amorphous Zr0.64Nb0.2Ta0.16 alloy / ML-DFT (r2SCAN) (remark: a learned potential made the glass; the modulus is about 15% above a fully relaxed glass's) / Young's modulus: 71 GPa
amorphous silicon calcium boron oxynitride (Ca/(Si+Ca+B) = 0.23, B/(Si+Ca+B) = 0.09, N/(N+O) = 0.48) / ML-r2SCAN+rVV10 (remark: a learned potential made the glass) / Young's modulus: 115 GPa
amorphous silicon zirconium oxynitride (Zr/(Si+Zr) = 0.1, N/(N+O) = 0.35) / ML-r2SCAN+rVV10 (remark: a learned potential made the glass) / Young's modulus: 125 GPa
a-Ir0.22Ge0.78 (2.377 g/cc) / ML-r2SCAN+rVV10 (remark: a learned potential made the glass) / Young's modulus: 101 GPa
amorphous Zr51Si35La14 oxide / ML-r2SCAN+rVV10 (remark: a learned potential made the glass) / Young's modulus: 99 GPa
amorphous Ta74C17Zn9 oxide / ML-r2SCAN+rVV10 (remark: a learned potential made the glass) / Young's modulus: 85 GPa
a-Al0.12Si0.33Se0.55 / ML-r2SCAN+rVV10 (remark: a learned potential made the glass) / Young's modulus: 28 GPa
amorphous Ga9Sn8S83 / ML-r2SCAN+rVV10 (remark: a learned potential made the glass) / Young's modulus: 17 GPa